Rough figures, taken from calculations and perturbed at random

crystal; space group; system; functional; remark; result
In2O3; Ia-3; mobile interstitial Hf in the +4 charge state, bixbyite; approximate r2SCAN; In r2SCAN a form with the displaced host atom further from the guest, or the host further rearranged, lies up to 0.9 eV below the lowest compact form; activation energy for migration (in all three dimensions) 1.66 eV
cuprite (Cu2O); -; complex of Cl replacing an O atom and a V_O vacancy; approximate HSE06; -; defect-pair binding energy for Cl_O(+1) + v_O(0) → Cl_O–v_O(+1) 0.19 eV